Machine-learning estimates, not calculations

α-quartz germanium oxide, silicon on the germanium site adjacent to lithium in an interstitial position (Si_Ge–Liᵢ) by ML-predicted HSE06 → binding energy (positive if bound) for Si_Ge⁰ + Liᵢ⁺ → (Si_Ge–Liᵢ)⁺ -0.06 eV
alpha-quartz silicon dioxide in P3₂21, arsenic on the silicon site adjacent to sodium in an interstitial position (As_Si–Naᵢ) by ML-estimated HSE06 (remark: shallow levels aren't counted) → (0/2−) transition level above the valence band 7.19 eV
diamond-cubic germanium in Fd-3m, vacancy-mediated iron diffusion on the germanium sublattice, q = +1 by ML-predicted r²SCAN → migration barrier 0.92 eV
wurtzite aluminium nitride in P6₃mc, silver on the aluminum site adjacent to boron on the aluminum site (AgAl–BAl) by ML-HSE06 → binding energy (positive if bound) for Ag_Al⁻ + B_Al⁰ → (Ag_Al–B_Al)⁻ 0.54 eV
diamond cubic elemental silicon in Fd-3m, substitutional platinum adjacent to a silicon self-interstitial (Pt_Si–Siᵢ) by ML-estimated HSE06 (remark: shallow levels aren't counted) → (0/−) acceptor level above the valence band 0.93 eV
zircon-type ZrSiO₄, calcium on the zirconium site adjacent to hydrogen in an interstitial position (Ca_Zr–Hᵢ) by surrogate HSE06 → binding energy (positive if bound) for Ca_Zr²⁻ + Hᵢ⁺ → (Ca_Zr–Hᵢ)⁻ 1.18 eV
monoclinic ZrO2 in P21/c, vacancy of Zr next to interstitial F by ML-predicted HSE06 → binding energy (positive if bound) for V_Zr²⁻ + Fᵢ⁻ → (V_Zr–Fᵢ)³⁻ 1.5 eV
rock-salt magnesia, potassium on the magnesium site adjacent to sodium in an interstitial position (K_Mg–Naᵢ) by ML-HSE06 → binding energy (positive if bound) for K_Mg⁺ + Naᵢ⁺ → (K_Mg–Naᵢ)²⁺ -0.11 eV
TiC in Fm-3m, Pt migration by the vacancy mechanism, rock-salt, on C's site, paired with a vacancy of C by ML-r²SCAN → migration barrier 4.78 eV
zinc-blende gallium(III) antimonide in F-43m, selenium on the antimony site adjacent to tin on the gallium site (SeSb–SnGa) by surrogate HSE06 → binding energy (positive if bound) for Se_Sb⁺ + Sn_Ga⁺ → (Se_Sb–Sn_Ga)²⁺ -0.29 eV
ZnTe in F-43m, Ga migration by the interstitial mechanism, zinc-blende, charge +3 by ML-r²SCAN → migration barrier 1.02 eV
HfO2 in Pca21, B on Hf's site next to Nb on Hf's site by estimated HSE06 (remark: shallow levels aren't counted) → (2−/3−) triple acceptor level above the valence band 5.35 eV
wurtzite gallium(III) nitride in P6₃mc, beryllium on the gallium site adjacent to copper in an interstitial position (Be_Ga–Cuᵢ) by ML-predicted HSE06 (remark: shallow levels aren't counted) → (+/0) donor level above the valence band 1.34 eV
ZnSe in F-43m, Ti migration by the interstitial mechanism, zinc-blende, charge 0 by ML-predicted r²SCAN → migration barrier 1.11 eV
indium gallium zinc oxide in P2/m, manganese on the zinc site adjacent to silicon on the gallium site (MnZn–SiGa), an ordered alloy by surrogate HSE06 → binding energy (positive if bound) for neutral defects 0.05 eV
Al2O3 in R-3c, Fe migration by the interstitial mechanism, corundum, charge +4 by ML-estimated r²SCAN → migration barrier 4.12 eV